Estimates for ideal, clean interfaces

surrogate r2SCAN+rVV10 predicts that Pmc21 AlGaN2(100) [wurtzite (11-20)] on Pnma NaMgF3(010) has a work of separation per unit area of 2.03 J/m^2.
surrogate r2SCAN+rVV10 predicts that CuAu (001) on a Rb2TeCl6 (100) substrate (remark: this method failed a lab check: work of separation) has a work of separation per unit area of 0.45 J/m^2.
surrogate r2SCAN+rVV10 gives ZrNi3 (10-10) on a BaH2 (100) substrate (remark: this method failed a lab check: work of separation) a work of separation per unit area of 1.97 J/m^2.
surrogate r2SCAN+rVV10 predicts that Cd (0001) on a ZnTe (111)A substrate (remark: this method failed a lab check: work of separation) has a work of separation per unit area of 0.47 J/m^2.
surrogate r2SCAN+rVV10 predicts that CoSi2 (111) on a MgAu (110) substrate has a work of separation per unit area of 2.15 J/m^2.
surrogate r2SCAN+rVV10 gives a TiN (001) coating on NbC (001) (remark: this method has passed no lab check, and failed one on pairs that react) an interface separation energy of 1.32 J/m^2.
surrogate r2SCAN+rVV10 predicts that Fe(110) on ZrSi2(001) (C49 structure) (remark: this method has passed no lab check, and failed one on pairs that react) has an interface separation energy of 3.66 J/m^2.
surrogate r2SCAN+rVV10 predicts that an Os (0001) coating on B-terminated W2B (001) (remark: this method has passed no lab check, and failed one on pairs that react) has an interface separation energy of 4.92 J/m^2.
surrogate r2SCAN+rVV10 predicts that Mo3Al2C (100) on a TiRe (100) substrate has a work of separation per unit area of 6.83 J/m^2.
surrogate r2SCAN+rVV10 gives an Ir (111) coating on CaWO4 (112) (remark: this method failed a lab check: a work of adhesion's change between two substrates) an interface separation energy of 0.81 J/m^2.
surrogate r2SCAN+rVV10 gives P63/mmc Co(10-11) on R-3m B(10-11) (remark: this method failed a lab check: work of separation) a work of separation per unit area of 4.2 J/m^2.
surrogate r2SCAN+rVV10 predicts that Cu3Au(111) on ZrO2(001) (tetragonal zirconia structure) (remark: this method failed a lab check: a work of adhesion's change between two substrates) has an interface separation energy of 0.83 J/m^2.